Estimates for ideal, clean interfaces

Pb(111) in contact with YAlO3(001) (orthorhombic perovskite structure)
functional: ML-predicted r2SCAN+rVV10
remark: this method failed a lab check: a work of adhesion's change between two substrates
work of separation: 0.5 J/m²